* Ca4Mn3HfO12 [R-3m], at 300 K: ML-r2SCAN+U isochoric heat capacity 2.85 MJ/(m³ K)
* Bi2Pt4Ti3Sb2 [I-42m], at 300 K: ML-r²SCAN isochoric heat capacity 1.79 MJ/(m³ K)
* K4Ba4Ge5B4O22 [P-3m1], at 300 K: ML-r²SCAN isochoric heat capacity 2.05 MJ/(m³ K)
* RuMnY2O7 [Imma], at 300 K: ML-r2SCAN+U isochoric heat capacity 2.75 MJ/(m³ K)
* ThBaCl6 [Pmma], at 300 K: ML-r2SCAN+rVV10 isochoric heat capacity 1.45 MJ/(m³ K)
* MgHCl [P4/nmm], at 300 K: ML-r²SCAN isochoric heat capacity 1.91 MJ/(m³ K)
* Zn2Zr2As3N [C2], at 300 K: ML-r²SCAN isochoric heat capacity 1.94 MJ/(m³ K)
* Cu2CdSiO4 [Pmn21], at 300 K: ML-r²SCAN isochoric heat capacity 2.58 MJ/(m³ K)
* GaAl2Sb3 [Cc], at 300 K: ML-r2SCAN+rVV10 isochoric heat capacity 1.32 MJ/(m³ K)
* Ga4MnCdS8 [P-4], at 300 K: ML-r2SCAN+rVV10 isochoric heat capacity 1.68 MJ/(m³ K)
* WDyO4Cl [C2/m], at 300 K: ML-r²SCAN isochoric heat capacity 1.88 MJ/(m³ K)
* MgBiF7 [P21/m], at 300 K: ML-r²SCAN isochoric heat capacity 2.59 MJ/(m³ K)
* Be7HgTe8 [P-42m], at 300 K: ML-r2SCAN+rVV10 isochoric heat capacity 1.49 MJ/(m³ K)
* La4As2S9 [Pbcn], at 300 K: ML-r²SCAN isochoric heat capacity 1.52 MJ/(m³ K)
* Al6Ca4O12Se [I-43m], at 300 K: ML-r²SCAN isochoric heat capacity 1.76 MJ/(m³ K)
* MnMgCaF6 [P-31c], at 300 K: ML-r2SCAN+U isochoric heat capacity 2.72 MJ/(m³ K)
* PdCaO3 [Cmcm], at 300 K: ML-r²SCAN isochoric heat capacity 2.81 MJ/(m³ K)
* GaLiF4 [Pbcn], at 300 K: ML-r²SCAN isochoric heat capacity 3.26 MJ/(m³ K)
* PuSrCs2O6 [Fm-3m], at 300 K: ML-r²SCAN isochoric heat capacity 1.98 MJ/(m³ K)
* Ho2CSe [R-3m], at 300 K: ML-r²SCAN isochoric heat capacity 1.89 MJ/(m³ K)
* TiNi2Cs2S4 [P42/mcm], at 300 K: ML-r²SCAN isochoric heat capacity 1.52 MJ/(m³ K)
* ScCl3 [R-3], at 300 K: ML-r2SCAN+rVV10 isochoric heat capacity 1.50 MJ/(m³ K)
* SnSi23O48 [C2], at 300 K: ML-r²SCAN isochoric heat capacity 1.78 MJ/(m³ K)
* LiI [Fm-3m], at 300 K: ML-r2SCAN+rVV10 isochoric heat capacity 1.58 MJ/(m³ K)
* Sc4Ba5O10F2 [C2/c], at 300 K: ML-r²SCAN isochoric heat capacity 2.18 MJ/(m³ K)
* ZrSn2S4 [Pbam], at 300 K: ML-r2SCAN+rVV10 isochoric heat capacity 1.50 MJ/(m³ K)
* magnesium metatitanate (MgTiO3) [R-3], at 300 K: ML-r²SCAN isochoric heat capacity 2.96 MJ/(m³ K)
* ZnPdO3 [P21/m], at 300 K: ML-r2SCAN+U isochoric heat capacity 2.77 MJ/(m³ K)
* FrMoBr6 [C2/c], at 300 K: ML-r2SCAN+U+rVV10 isochoric heat capacity 1.23 MJ/(m³ K)
* In2Ta2Ba6Rb2S17 [P21], at 300 K: ML-r2SCAN+rVV10 isochoric heat capacity 1.38 MJ/(m³ K)
* Zn2CdSiS4 [I-42m], at 300 K: ML-r²SCAN isochoric heat capacity 1.73 MJ/(m³ K)
* GaNiDy3S7 [P63], at 300 K: ML-r²SCAN isochoric heat capacity 1.86 MJ/(m³ K)